Surrogate-model predictions

Task: estimate the surrogate r²SCAN+rVV10 result for K<sub>3</sub>Bi(0001) (P6<sub>3</sub>/mmc) with a Th(111) (Fm-3m) overlayer (remark: this method failed a lab check: work of separation).
Answer: work per unit area to separate the interface into two free surfaces 0.69 J m-2

Q: What does surrogate r²SCAN+rVV10 give for the Bi(0001)–Nb<sub>2</sub>C(0001) interface (remark: this method has passed no lab check, and failed one on pairs that react)?
A: The reversible work per unit area to separate the interface into two free surfaces is 2.14 J m-2.

Task: estimate the surrogate r²SCAN+rVV10 result for P-6m2 WN(10-12) on P63/mmc Hf2S(0001).
Answer: work per unit area to separate the interface into two free surfaces 4.62 J m-2

Q: What does surrogate r²SCAN+rVV10 give for P63/mmc Tc(10-11) on Pcca BiGaO3(100) (remark: this method failed a lab check: work of separation)?
A: The work per unit area to separate the interface into two free surfaces is 2.35 J m-2.

Q: What does surrogate r²SCAN+rVV10 give for Cmcm CaAg(001) on Pm-3m ScPd3(111)?
A: The work per unit area to separate the interface into two free surfaces is 2.35 J m-2.

Q: What does surrogate r²SCAN+rVV10 give for ZrRh<sub>3</sub>(110) (Pm-3m) with a ZrNi<sub>3</sub>(10-10) (P6<sub>3</sub>/mmc) overlayer?
A: The work per unit area to separate the interface into two free surfaces is 4.34 J m-2.

Q: What does surrogate r²SCAN+rVV10 give for CaCd<sub>2</sub>As<sub>2</sub>(0001) (P-3m1) with a TiAl(101) (P4/mmm) overlayer (remark: this method failed a lab check: work of separation)?
A: The work per unit area to separate the interface into two free surfaces is 1.56 J m-2.

Task: estimate the surrogate r²SCAN+rVV10 result for HgF<sub>2</sub>(110) (Fm-3m) with a HfB<sub>2</sub>(0001) (P6/mmm) overlayer (remark: this method failed a lab check: work of separation).
Answer: work per unit area to separate the interface into two free surfaces 5.49 J m-2

Task: estimate the surrogate r²SCAN+rVV10 result for AcCl<sub>3</sub>(10-10) (P6<sub>3</sub>/m) with a LaSb(100) (Fm-3m) overlayer (remark: this method failed a lab check: work of separation).
Answer: work per unit area to separate the interface into two free surfaces 0.38 J m-2

Q: What does surrogate r²SCAN+rVV10 give for Fm-3m Cu(111) on Immm Rb2PtS2(001) (remark: this method failed a lab check: work of separation)?
A: The work per unit area to separate the interface into two free surfaces is 0.55 J m-2.

Task: estimate the surrogate r²SCAN+rVV10 result for Cu<sub>3</sub>TaSe<sub>4</sub>(100) (P-43m) with an InGaAs<sub>2</sub>(001) (P-4m2) [zincblende (100)] overlayer.
Answer: work per unit area to separate the interface into two free surfaces 0.91 J m-2

Q: What does surrogate r²SCAN+rVV10 give for LaPt<sub>2</sub>(110) (Fd-3m) with a Hf<sub>5</sub>Ge<sub>3</sub>(10-10) (P6<sub>3</sub>/mcm) overlayer?
A: The work per unit area to separate the interface into two free surfaces is 3.5 J m-2.

Q: What does surrogate r²SCAN+rVV10 give for P6/mmm NbB2(11-20) on Immm Nb3B4(001)?
A: The work per unit area to separate the interface into two free surfaces is 4.68 J m-2.

Task: estimate the surrogate r²SCAN+rVV10 result for ScTe(10-13) (P6<sub>3</sub>/mmc) with a CaAg(001) (Cmcm) overlayer.
Answer: work per unit area to separate the interface into two free surfaces 1.45 J m-2

Q: What does surrogate r²SCAN+rVV10 give for Mo(100) (Im-3m) with a CrSb(10-10) (P6<sub>3</sub>/mmc) overlayer?
A: The work per unit area to separate the interface into two free surfaces is 3.59 J m-2.

Q: What does surrogate r²SCAN+rVV10 give for C(100) (Fd-3m) with a SrSn(001) (Cmcm) overlayer (remark: this method failed a lab check: work of separation)?
A: The work per unit area to separate the interface into two free surfaces is 1.81 J m-2.